Surrogate-model predictions

Calculations on the nearest-neighbour configuration of substitutional Ge on the Ga site and Hf on the Ga sublattice in wurtzite GaN with ML-HSE06 (remark: shallow levels aren't counted) yield a E(+2/0) − E_VBM of 3.19 eV.
Calculations on an interstitial Li atom adjacent to Zr at a site normally held by In in bixbyite In2O3 (Ia-3) with ML-estimated HSE06 yield a defect-pair binding energy for Zr_In(+1) + Li_i(+1) → Zr_In–Li_i(+2) of -0.35 eV.
With surrogate r2SCAN, we obtain for the Sn_Si–V_Si complex in orthorhombic NiSi a diffusion barrier of 1.88 eV.
Calculations on Ge on the Si site next to an Y_Si substitution in alpha-quartz SiO2 with ML-predicted HSE06 yield a binding energy of the pair in charge state +1 of 0.28 eV.
Calculations on the C_i-Na_i complex in theta-Al2O3 (C2/m) with surrogate HSE06 (remark: shallow levels aren't counted) yield a E(+1/0) − E_VBM of 4.09 eV.
Calculations on vacancy-mediated As_Si (V_Si partner), q = +2 in SiC (P63mc) (4H) with ML-HSE06 yield a migration barrier of 5.95 eV.
With ML-predicted HSE06, we obtain for the Mn_Hf substitutional defect paired with one N atom in an interstitial position at nearest-neighbour distance in monoclinic HfO2 (P21/c) a binding energy (positive if they attract) (Mn_Hf(0) + N_i(+2) → Mn_Hf–N_i(+2)) of 1.12 eV.
With ML-predicted HSE06, we obtain for the first-neighbour pair formed by N at a site normally held by O and the La-on-Hf substitution in hafnon, HfSiO4 (remark: shallow levels aren't counted) a transition level above valence band (-1/-2) of 3.36 eV.
Calculations on C replacing a S atom paired with Sc replacing a W atom in 2H-WS2 with ML-estimated HSE06 yield an energy released by the reaction C_S(-1) + Sc_W(-1) → C_S–Sc_W(-2) of 0.05 eV.
Calculations on vacancy-mediated Cl diffusion in GaAs (F-43m) (zinc-blende, on As's site, paired with a vacancy of As, charge -1) with ML-predicted r2SCAN yield an activation energy for migration of 2.72 eV.
With surrogate HSE06, we obtain for a nearest-neighbor pair of phosphorus in place of one zirconium atom and fluorine substituting for oxygen in m-ZrO2 (remark: shallow levels aren't counted) a +2/0 charge-state transition energy above the VBM of 3.96 eV.
With surrogate r2SCAN, we obtain for diffusing Re interstitials in the +3 charge state in TiO2 (rutile) a migration barrier of 2.13 eV.
Calculations on an Y atom occupying a B lattice site paired with an interstitial vanadium atom in cubic boron monoarsenide with estimated HSE06 yield a binding energy (positive if they attract) (between neutral defects) of 0.42 eV.
Calculations on the Sr_Ga-Ni_i complex in β-Ga2O3 with ML-HSE06 yield a neutral complex dissociation energy of 3.02 eV.
Calculations on the first-neighbour pair formed by the V_In defect and Mo at a site normally held by In in ZB InP with surrogate HSE06 (remark: shallow levels aren't counted) yield a +2/+1 level relative to the VBM of 0.12 eV.
With ML-predicted HSE06, we obtain for Ga on N's site next to Mg on Al's site in 2H-AlN a binding energy, neutral complex from neutral partners of 2.54 eV.
Calculations on hafnium substituting for silicon paired with tellurium on the nitrogen site in sinoite (Si2N2O) with ML-predicted HSE06 yield a binding energy (positive if they attract) (Hf_Si(0) + Te_N(+1) → Hf_Si–Te_N(+1)) of 0.49 eV.
With ML-HSE06, we obtain for B in place of one Mg atom paired with a F_i interstitial in rock-salt MgO (remark: shallow levels aren't counted) a E(+2/+1) − E_VBM of 0.35 eV.
Calculations on Pt occupying one Si site as a nearest neighbour of Pd at a site normally held by Si in c-Si with estimated HSE06 yield a defect-pair binding energy for Pd_Si(-1) + Pt_Si(-1) → Pd_Si–Pt_Si(-2) of 1.02 eV.
Calculations on a nearest-neighbor pair of Y in place of one Hf atom and Te at an O site in HfZrO4 (Pc) (an ordered alloy) with ML-predicted HSE06 yield a defect-pair binding energy for Te_O(+6) + Y_Hf(+1) → Te_O–Y_Hf(+7) of 1.57 eV.
Calculations on interstitial As diffusion in Y2O3 (Ia-3) (bixbyite, charge +5) with estimated HSE06 yield a rate-limiting migration barrier of 2.19 eV.
Calculations on the Fe_Sc–V_Sc complex, q = -3 in bixbyite Sc2O3 with surrogate r2SCAN yield a long-range migration barrier of 2.27 eV.
Calculations on Al on Ti's site next to Si on Ti's site in tetragonal SrTiO3 with ML-estimated HSE06 yield a binding energy for Al_Ti(-1) + Si_Ti(0) → Al_Ti–Si_Ti(-1) of -0.01 eV.
With ML-HSE06, we obtain for a Mg_Zn substitution paired with sodium at a zinc site in InGaZnO4 (P2/m) (an ordered alloy) a binding energy for Mg_Zn(0) + Na_Zn(-1) → Mg_Zn–Na_Zn(-1) of 0.02 eV.
Calculations on In on B's site next to O on N's site in bulk hexagonal BN with ML-estimated HSE06 (remark: shallow levels aren't counted) yield a CBM-referenced depth of ε(+1/0) of 2.27 eV.
With ML-predicted r2SCAN, we obtain for the +3 state of the Ta interstitial in LaAlO3 (rhombohedral) a migration enthalpy of 1.78 eV.
With surrogate HSE06, we obtain for K on Ga's site next to Te on Sb's site in zinc-blende GaSb a binding energy (Fermi level at the valence band's top) of 0.58 eV.